Estimated by a model fitted to DFT

According to surrogate r2SCAN, diffusing Cu interstitials, q = +2 in Si2N2O in Cmc21 (orthorhombic) has a migration barrier of 0.43 eV.

At the ML-r2SCAN level, interstitially diffusing Pt, q = 0 in Cu2O (cuprite) shows a migration energy of 0.85 eV.

At the estimated r2SCAN level, the 0 state of Si atom at an interstitial site in zinc-blende AlAs shows a diffusion barrier of 0.98 eV.

According to estimated r2SCAN, As migration by the vacancy mechanism in Co in P63/mmc (hcp, on Co's site, paired with a vacancy of Co) has a diffusion barrier of 0.79 eV.

According to ML-predicted HSE06, rhenium migration by the vacancy mechanism in In2O3 in Ia-3 (bixbyite, on In's site, paired with a vacancy of In, charge -1) has a migration barrier of 3.41 eV.

According to surrogate r2SCAN, interstitial As atoms, q = +3 in Al2O3 (corundum) has an activation energy for migration of 3.05 eV.

According to ML-predicted HSE06, Re on the Ga site paired with a Ga vacancy with charge +1 in zinc-blende GaAs has a migration barrier of 2.45 eV.

According to estimated r2SCAN, Co_Si–V_Si pair carrying total charge -1 in silicon has a migration energy of 1.39 eV.

At the estimated HSE06 level, Re atom at an interstitial site, q = +2 in zinc-blende ZnSe shows a diffusion barrier of 1.13 eV.

According to ML-predicted r2SCAN, vacancy-mediated Br diffusion in SiO2 in P3221 (α-quartz, on O's site, paired with a vacancy of O, charge +3) has an activation energy for migration of 3.68 eV.

At the ML-r2SCAN level, the interstitial Ge atom carrying total charge 0 in LiTaO3 in R3c (rhombohedral) shows a migration energy of 0.69 eV.

At the ML-estimated r2SCAN level, Hf(i) [+1] in WS2 (bulk 2H) shows a hopping barrier for long-range diffusion of 1.54 eV.